Machine-learning estimates, not calculations

crystal, space group, case, method, remark, result
ordered Hf0.5Zr0.5O2, Pc, "cobalt at an interstitial site complexed with a titanium substitutional on zirconium (Co_{i}–Ti_{Zr}), alloy in an ordered configuration", ML-estimated HSE06, shallow levels aren't counted, (-1/-2) double acceptor level above the valence band 4.99 eV
anatase TiO2, I41/amd, Mg on Ti's site next to interstitial Li, ML-estimated HSE06, -, "binding energy (Fermi level at the conduction band minimum, isolated defects minus complex) 0.35 eV"
corundum (Al2O3), -, sulfur substitutional on oxygen complexed with a carbon substitutional on aluminum (S_{O}–C_{Al}), estimated HSE06, shallow levels aren't counted, (-2/-3) triple acceptor level above the valence band 6.21 eV
beta-Si3N4, -, carbon at an interstitial site complexed with a titanium substitutional on silicon (C_{i}–Ti_{Si}), ML-estimated HSE06, shallow levels aren't counted, (0/-1) acceptor level above the valence band 3.18 eV
monoclinic HfO2, P21/c, Sr on Hf's site next to interstitial Fe, ML-predicted HSE06, -, "binding energy (Sr_{Hf}^-2 + Fe_{i}^+2 -> (Sr_{Hf}–Fe_{i})^0, isolated defects minus complex) 1.42 eV"
SiC, F-43m, "migration of the chromium interstitial, 3C, q=0", ML-estimated r2SCAN, -, migration barrier 3.21 eV
C, Fd-3m, hydrogen at an interstitial site complexed with substitutional phosphorus (H_{i}–P_{C}), ML-HSE06, shallow levels aren't counted, (+2/+1) double donor level above the valence band 0.53 eV
GaSb, -, rhenium substitutional on gallium complexed with a beryllium substitutional on gallium (Re_{Ga}–Be_{Ga}), ML-HSE06, -, "binding energy (Be_{Ga}^-1 + Re_{Ga}^+1 -> (Be_{Ga}–Re_{Ga})^0, isolated defects minus complex) 0.22 eV"
Si2N2O, Cmc21, Se on N's site next to interstitial N, ML-estimated HSE06, shallow levels aren't counted, (0/-1) acceptor level above the valence band 3.86 eV
CuAu-I ordered In0.5Ga0.5As, -, "arsenic vacancy complexed with a calcium substitutional on indium (V_{As}–Ca_{In}), alloy in an ordered configuration", ML-estimated HSE06, -, "binding energy (Fermi level at the conduction band minimum, isolated defects minus complex) 0.68 eV"
Si, -, sodium at an interstitial site complexed with substitutional antimony (Na_{i}–Sb_{Si}), estimated HSE06, shallow levels aren't counted, (+2/0) transition level below the conduction band 0.16 eV
ZnTe, F-43m, "I migration by the interstitial mechanism, zinc-blende, charge +1", ML-r2SCAN, -, migration barrier 0.82 eV
WSe2, P6_3/mmc, "migration of the germanium interstitial, bulk 2H, q=-2", ML-estimated r2SCAN, -, migration barrier 1.28 eV
alpha-quartz SiO2, -, carbon at an interstitial site complexed with a scandium substitutional on silicon (C_{i}–Sc_{Si}), estimated HSE06, shallow levels aren't counted, (0/-1) acceptor level above the valence band 4.5 eV
quartz-type GeO2, -, iron at an interstitial site complexed with a strontium substitutional on germanium (Fe_{i}–Sr_{Ge}), surrogate HSE06, -, "binding energy (Sr_{Ge}^-2 + Fe_{i}^+1 -> (Sr_{Ge}–Fe_{i})^-1, isolated defects minus complex) 2.21 eV"
GaN, -, chromium at an interstitial site complexed with an arsenic substitutional on nitrogen (Cr_{i}–As_{N}), ML-estimated HSE06, shallow levels aren't counted, (+1/0) donor level above the valence band 2.73 eV
monoclinic ZrO2, P2_1/c, manganese at an interstitial site complexed with a carbon substitutional on zirconium (Mn_{i}–C_{Zr}), estimated HSE06, -, "binding energy (C_{Zr}^-2 + Mn_{i}^0 -> (C_{Zr}–Mn_{i})^-2, isolated defects minus complex) 2.43 eV"
AlN, -, lithium substitutional on aluminum complexed with an arsenic substitutional on nitrogen (Li_{Al}–As_{N}), surrogate HSE06, shallow levels aren't counted, (+3/+2) triple donor level below the conduction band 4.66 eV
cubic Y2O3, Ia-3, tantalum substitutional on yttrium complexed with a silicon substitutional on yttrium (Ta_{Y}–Si_{Y}), estimated HSE06, -, "binding energy (Si_{Y}^+1 + Ta_{Y}^0 -> (Si_{Y}–Ta_{Y})^+1, isolated defects minus complex) 1 eV"
zinc blende Si0.5Ge0.5, -, "carbon substitutional on silicon complexed with a carbon substitutional on germanium (C_{Si}–C_{Ge}), alloy in an ordered configuration", ML-HSE06, -, "binding energy (neutral defects, isolated defects minus complex) -0.69 eV"
molybdenite (MoS2), P6_3/mmc, lanthanum substitutional on molybdenum complexed with a gallium substitutional on molybdenum (La_{Mo}–Ga_{Mo}), ML-HSE06, -, "binding energy (Fermi level at the valence band maximum, isolated defects minus complex) 1.21 eV"
rutile SnO2, -, nickel at an interstitial site complexed with an arsenic substitutional on oxygen (Ni_{i}–As_{O}), ML-predicted HSE06, -, "binding energy (As_{O}^+1 + Ni_{i}^+2 -> (As_{O}–Ni_{i})^+3, isolated defects minus complex) 0.08 eV"
GaAs, -, manganese substitutional on gallium complexed with a magnesium substitutional on gallium (Mn_{Ga}–Mg_{Ga}), ML-predicted HSE06, -, "binding energy (Fermi level in the middle of the gap, isolated defects minus complex) -0.25 eV"
zinc-blende CdTe, F-43m, Ag on Cd's site next to F on Te's site, estimated HSE06, -, "binding energy (Fermi level at the valence band maximum, isolated defects minus complex) 0.46 eV"